Estimated by a model fitted to DFT

1. cubic SrHg (111)/hexagonal LaZn5 (11-21) stack: estimated r²SCAN+rVV10 interface separation energy 1.64 J/m^2
2. tetragonal WSi2 (001)/face-centered cubic Rh (110) stack: estimated r²SCAN+rVV10 interface separation energy 5.3 J/m^2
3. hexagonal Cr2AlC (0001)/rhombohedral RbHoSe2 (10-14) stack: estimated r²SCAN+rVV10 (remark: this method failed a lab check: work of separation) interface separation energy 1.59 J/m^2
4. Tl (0001) coating on rock salt-type LiCl (110): estimated r²SCAN+rVV10 (remark: this method failed a lab check: a work of adhesion's change between two substrates) work of interfacial separation per unit area 0.31 J/m^2
5. orthorhombic ZrPtGe (001)/MAX-phase Zr2InN (0001) stack: estimated r²SCAN+rVV10 interface separation energy 4.08 J/m^2
6. Hf (0001) coating on FeSi-type CoSi (110): estimated r²SCAN+rVV10 (remark: this method has passed no lab check, and failed one on pairs that react) work of interfacial separation per unit area 3.91 J/m^2
7. tetragonal ZrS (001)/hexagonal WB2 (0001) stack: estimated r²SCAN+rVV10 interface separation energy 2.72 J/m^2
8. cubic CoAl (100)/cubic CoCr2O4 (110) stack: estimated r²SCAN+rVV10 (remark: this method failed a lab check: work of separation) interface separation energy 2.71 J/m^2
9. tetragonal Cu2ZnSnSe4 (100)/tetragonal Sr3Ti2O7 (001) stack: estimated r²SCAN+rVV10 interface separation energy 0.31 J/m^2
10. orthorhombic VB (010)/cubic CsBr (110) stack: estimated r²SCAN+rVV10 (remark: this method failed a lab check: work of separation) interface separation energy 0.65 J/m^2
11. hexagonal LaCu2 (10-11)/cubic FeRh (110) stack: estimated r²SCAN+rVV10 interface separation energy 2.75 J/m^2
12. tetragonal CuAlS2 (101)/cubic SiGe (110) stack: estimated r²SCAN+rVV10 interface separation energy 1.2 J/m^2